Neural-network predictions for known or invented materials (not calculations)

CdZnSe2 [P-4m2] / ML-r²SCAN+rVV10 / r2SCAN-BTE orientationally averaged lattice thermal conductivity at room temperature in the isotopically pure limit: 7 W m-1 K-1
ordered LaGa0.5In0.5O3 [C2/m], temperature: 300 K / ML-r²SCAN / lattice contribution to thermal conductivity in the isotopically pure limit: 4 W m-1 K-1
Li2Tc(OH)6 [P2_1/c], temperature: 300 K / ML-r²SCAN / lattice contribution to thermal conductivity in the isotopically pure limit: 3.2 W m-1 K-1
Y(SeO3)F [P21/c], at 300 K / ML-r²SCAN / lattice contribution to thermal conductivity in the isotopically pure limit: 3.0 W m-1 K-1
V2Si2O7 [Pca2_1] / ML-r²SCAN / r2SCAN-BTE orientationally averaged lattice thermal conductivity at room temperature in the isotopically pure limit: 6 W m-1 K-1
Mg3Be3Zn6Te8S4 [Pmma] / ML-r²SCAN+rVV10 / r2SCAN-BTE orientationally averaged lattice thermal conductivity at room temperature in the isotopically pure limit: 7 W m-1 K-1
ordered Mg0.75Zn0.25Se [P-43m], temperature: 300 / ML-r²SCAN+rVV10 / r2SCAN-BTE orientationally averaged lattice thermal conductivity at room temperature in the isotopically pure limit: 15 W m-1 K-1
Tl3ScI6 [P-31c] / ML-r²SCAN / r2SCAN-BTE orientationally averaged lattice thermal conductivity at room temperature in the isotopically pure limit: 0.24 W m-1 K-1
Mn3(AsO4)2 [I-4], temperature: 300 K / ML-r²SCAN+U / lattice contribution to thermal conductivity in the isotopically pure limit: 1.3 W m-1 K-1
LiKCdSiTe4 [C2/c], temperature: 300 / ML-r²SCAN / r2SCAN-BTE orientationally averaged lattice thermal conductivity at room temperature in the isotopically pure limit: 0.4 W m-1 K-1
ordered BeSn0.5Si0.5As2 [I-4], temperature: 300 K / ML-r²SCAN / lattice contribution to thermal conductivity in the isotopically pure limit: 38 W m-1 K-1
Ba2CoRuO6 [Cm], temperature: 300 K / ML-r²SCAN+U / lattice contribution to thermal conductivity in the isotopically pure limit: 4 W m-1 K-1
Cd3SiAs2S2 [I-42d] / ML-r²SCAN+rVV10 / r2SCAN-BTE orientationally averaged lattice thermal conductivity at room temperature in the isotopically pure limit: 4 W m-1 K-1
CsBeVS3 [C222_1] / ML-r²SCAN / r2SCAN-BTE orientationally averaged lattice thermal conductivity at room temperature in the isotopically pure limit: 2.7 W m-1 K-1
CsSnSeS2 [P-1], temperature: 300 / ML-r²SCAN+rVV10 / r2SCAN-BTE orientationally averaged lattice thermal conductivity at room temperature in the isotopically pure limit: 0.9 W m-1 K-1
Fe2P2O7 [P21/c], at 300 K / ML-r²SCAN+U / lattice contribution to thermal conductivity in the isotopically pure limit: 1.8 W m-1 K-1
ordered BeSi0.5Ge0.5P2 [I-4], temperature: 300 K / ML-r²SCAN / lattice contribution to thermal conductivity in the isotopically pure limit: 81 W m-1 K-1
KTlCS3 [Cc], temperature: 300 K / ML-r²SCAN / lattice contribution to thermal conductivity in the isotopically pure limit: 0.3 W m-1 K-1
Ra4TiMo4Pt3O24 [P2_1] / ML-r²SCAN / r2SCAN-BTE orientationally averaged lattice thermal conductivity at room temperature in the isotopically pure limit: 1.3 W m-1 K-1
Ba2MgAsP [C2/m], at 300 K / ML-r²SCAN / lattice contribution to thermal conductivity in the isotopically pure limit: 1.7 W m-1 K-1
K2Zn5As4 [P-3], temperature: 300 / ML-r²SCAN / r2SCAN-BTE orientationally averaged lattice thermal conductivity at room temperature in the isotopically pure limit: 1.5 W m-1 K-1
ZnAlSbTe [R3m] / ML-r²SCAN+rVV10 / r2SCAN-BTE orientationally averaged lattice thermal conductivity at room temperature in the isotopically pure limit: 17 W m-1 K-1
Sr2BN2F [Pnma], temperature: 300 K / ML-r²SCAN / lattice contribution to thermal conductivity in the isotopically pure limit: 2.9 W m-1 K-1